Crystal & Functional & Interfacial dipole energy [eV] \\
\hline
ZnSe(100) (F$\bar{4}$3m) deposited on LiCl(100) (Fm$\bar{3}$m), fit 2 & ML-r2SCAN+rVV10 & 0.8 \\